Machine-learning estimates, not calculations

Crystal & Method & Remark & Result \\
\hline
P21/m Ta2Se3(10-1) on F-43m BeS(110) & surrogate r2SCAN+rVV10 & this method failed a lab check: work of separation & work of separation per unit area 0.3 J/m^2 \\
Pnma Pt3Ge2(100) on Fm-3m Ir(110) & surrogate r2SCAN+rVV10 & - & work of separation per unit area 4.2 J/m^2 \\
LiZn(110) on a tetragonal GeO$_{2}$(110) substrate & surrogate r2SCAN+rVV10 & this method failed a lab check: work of separation & work of separation per unit area 2 J/m^2 \\
Bi$_{2}$Ir$_{2}$O$_{7}$(100) on a KAlF$_{4}$(001) substrate & surrogate r2SCAN+rVV10 & this method failed a lab check: work of separation & work of separation per unit area 0.8 J/m^2 \\
NbAs$_{2}$(20$\bar{1}$) on a SrGa$_{2}$Te$_{4}$(110) substrate & surrogate r2SCAN+rVV10 & this method failed a lab check: work of separation & work of separation per unit area 0.8 J/m^2 \\
RhSi(100) on an In(101) substrate & surrogate r2SCAN+rVV10 & - & work of separation per unit area 1.7 J/m^2 \\
hexagonal NbN(10$\bar{1}$0) on a rhombohedral MoS$_{2}$(0001) substrate & surrogate r2SCAN+rVV10 & this method failed a lab check: work of separation & work of separation per unit area 0.5 J/m^2 \\
Im-3m Nb(110) on P-3m1 BaMg2As2(0001) & surrogate r2SCAN+rVV10 & this method failed a lab check: work of separation & work of separation per unit area 1.6 J/m^2 \\
CuSe$_{2}$(101) on a BaMg$_{2}$As$_{2}$(10$\bar{1}$1) substrate & surrogate r2SCAN+rVV10 & this method failed a lab check: work of separation & work of separation per unit area 0.7 J/m^2 \\
P63/mmc Dy(0001) on R-3m RbHoS2(10-11) & surrogate r2SCAN+rVV10 & this method failed a lab check: work of separation & work of separation per unit area 1.3 J/m^2 \\
NbIr$_{3}$(100) on a BeO(0001)B substrate & surrogate r2SCAN+rVV10 & this method failed a lab check: work of separation & work of separation per unit area 1.5 J/m^2 \\
Pm-3m LiTl(110) on Pmn21 WTe2(001) & surrogate r2SCAN+rVV10 & - & work of separation per unit area 0.6 J/m^2 \\
film of Tl(0001) on CuAl2-structured Ta$_{2}$B(101) & surrogate r2SCAN+rVV10 & this method has passed no lab check, and failed one on pairs that react & interface separation energy 2.1 J/m^2 \\
ZrS(001) on a NbGa$_{3}$(101) substrate & surrogate r2SCAN+rVV10 & - & work of separation per unit area 1.1 J/m^2 \\
HfRu(110) on a SiGe(110) substrate & surrogate r2SCAN+rVV10 & this method failed a lab check: work of separation & work of separation per unit area 3.6 J/m^2 \\
Pt(111) on a FeBO$_{3}$(0001) substrate & surrogate r2SCAN+rVV10 & this method failed a lab check: work of separation & work of separation per unit area 1.1 J/m^2 \\
Nd$_{2}$O$_{2}$Se(01$\bar{1}$1) on a BaMg$_{2}$Bi$_{2}$(10$\bar{1}$1) substrate & surrogate r2SCAN+rVV10 & - & work of separation per unit area 0.6 J/m^2 \\
TiGa$_{3}$(001) on a Gd$_{2}$BiO$_{2}$(001) substrate & surrogate r2SCAN+rVV10 & - & work of separation per unit area 2.7 J/m^2 \\
ErMg(110) on a Cs$_{2}$SnCl$_{6}$(110) substrate & surrogate r2SCAN+rVV10 & this method failed a lab check: work of separation & work of separation per unit area 1.7 J/m^2 \\
ZnSiAs$_{2}$(110) on a GaP(110) substrate & surrogate r2SCAN+rVV10 & - & work of separation per unit area 1.9 J/m^2 \\
TiTc(100) on a 1T'-MoTe$_{2}$(001) substrate & surrogate r2SCAN+rVV10 & - & work of separation per unit area 2.1 J/m^2 \\
Fm-3m Ac(111) on P-3m1 ZrS2(0001) & surrogate r2SCAN+rVV10 & this method failed a lab check: work of separation & work of separation per unit area 1.8 J/m^2 \\
hexagonal Co(0001) on a Mo$_{2}$B(211) substrate & surrogate r2SCAN+rVV10 & - & work of separation per unit area 4.8 J/m^2 \\
Ti$_{2}$InN(0001) on a Ge$_{2}$As$_{2}$Te$_{5}$(0001) substrate & surrogate r2SCAN+rVV10 & this method failed a lab check: work of separation & work of separation per unit area 2.4 J/m^2 \\